# ML estimates for possibly hypothetical materials (not first-principles results)

monoclinic CaTa2O6 in C2/m | ML-r²SCAN (remark: without LO-TO splitting) | top zone-centre optical mode: 848 1/cm
tetragonal CuBe2GaSe4 in I-42m | ML-r2SCAN+rVV10 (remark: without LO-TO splitting) | top zone-centre optical mode: 505 1/cm
Fe2AlC in P63/mmc | ML-r²SCAN (remark: without LO-TO splitting) | top zone-centre optical mode: 714 1/cm
rhombohedral ZnMnP2O7 in R3 | ML-r2SCAN+U (remark: without LO-TO splitting) | top zone-centre optical mode: 1173 1/cm